Machine-learning estimates, not calculations

crystal  theory  remark  result
MoN-terminated MoN(11−20) with an Y(0001) overlayer  estimated r²SCAN+rVV10  this method has passed no lab check, and failed one on pairs that react  reversible work per unit area to separate the interface into two free surfaces 3.5 J m-2
B3 AlSb(110)/monoclinic HfSe3(001) stack  estimated r²SCAN+rVV10  -  work per unit area to separate the interface into two free surfaces 0.28 J m-2